Properties predicted by machine learning for known or invented materials (not first-principles results)

ML-r²SCAN predicts that a neutral Ta vacancy in Ta2Te2O11 [Imm2] (Ta-rich) has a unrelaxed formation energy of 19 eV. ML-r²SCAN predicts that a neutral Sn vacancy in Sn5As3 [P63/mcm] (Sn-rich) has a unrelaxed formation energy of 0.8 eV.